Q: What does ML-hybrid DFT (HSE06) give for a (010)-oriented C6H8Cl2O4Sn2 surface (P2_1/c, #14) (from the bulk band edges)?
A: The electron affinity is 2.38 eV.

Q: What does ML-r2SCAN+rVV10 give for the (10-11) surface of KPrS2 (R-3m) (from the bulk band edges) (remark: 4f levels left out)?
A: The electron affinity is 2.40 eV.

Q: What does ML-hybrid DFT (HSE06) give for the (001) surface of RuClF2 (Immm) (from the bulk band edges)?
A: The electron affinity is 5.59 eV.

Q: What does ML-DFT (r2SCAN) give for a (201)-oriented MgN5Nb2Sc surface (Cm, #8) (from the bulk band edges)?
A: The electron affinity is 3.85 eV.

Q: What does ML-r2SCAN+U give for a (001)-oriented CrVO4-type aluminium orthophosphate surface (from the bulk band edges)?
A: The electron affinity is 1.14 eV.

Task: estimate the ML-hybrid DFT (HSE06) result for the (012) surface of Li3HfO3 (P212121) (from the bulk band edges).
Answer: electron affinity 1.21 eV

Task: estimate the ML-hybrid DFT (HSE06) result for a (20-1)-oriented Ba2F8Sc surface (C2/m, #12) (from the bulk band edges).
Answer: electron affinity 6.65 eV

Q: What does ML-hybrid DFT (HSE06) give for a (110)-oriented CoNa4O6Te surface (P2/c, #13) (from the bulk band edges)?
A: The electron affinity is 1.40 eV.

Q: What does ML-hybrid DFT (HSE06) give for a (01-11)-oriented O4ScSrY surface (P-3, #147) (from the bulk band edges)?
A: The electron affinity is 0.34 eV.

Q: What does ML-hybrid DFT (HSE06) give for a (31-2)-oriented N2Se3Tb4 surface (C2/m, #12) (from the bulk band edges) (remark: 4f levels left out)?
A: The electron affinity is 2.88 eV.

Task: estimate the ML-r2SCAN+rVV10 result for a (118)-oriented C6H6ZnN10O2S surface (P-4m2, #115) (from the bulk band edges).
Answer: electron affinity 2.69 eV

Q: What does ML-hybrid DFT (HSE06) give for a (001)-oriented CdHg2MgTe4 surface (I-42m, #121) (from the bulk band edges)?
A: The electron affinity is 4.44 eV.

Q: What does ML-hybrid DFT (HSE06) give for a (10-10)-oriented MnS4Y2 surface (P-6m2, #187) (from the bulk band edges)?
A: The electron affinity is 3.79 eV.

Task: estimate the ML-DFT (r2SCAN) result for the (100) face of rubidium orthophosphate (Rb3PO4) (Pnma, #62) (from the bulk band edges).
Answer: electron affinity 0.38 eV

Task: estimate the ML-DFT (r2SCAN) result for a (001)-oriented CaCu4O8Sr3 surface (Pmmm, #47) (from the bulk band edges).
Answer: electron affinity 2.35 eV

Task: estimate the ML-hybrid DFT (HSE06) result for a (010)-oriented AgInMnSe3 surface (Cm, #8) (from the bulk band edges).
Answer: electron affinity 4.65 eV